Machine-learning estimates, not calculations

* 4H-SiC, Ga substituting for Si and the Cl_Si substitutional defect side by side: ML-HSE06 (remark: shallow levels aren't counted) thermodynamic charge transition level (+1/0) from the valence band 1.69 eV
* monoclinic ZrO2, nearest-neighbor pair of an extra, interstitial Zr atom and a Ga_Zr substitution: ML-HSE06 energy gain upon Ga_Zr(-1) + Zr_i(+4) → Ga_Zr–Zr_i(+3) 1.93 eV
* polar orthorhombic HfO2, single H interstitial immediately neighbouring one B atom in place of a host Hf atom: surrogate HSE06 (remark: shallow levels aren't counted) thermodynamic +2/+1 level above the valence band 0.71 eV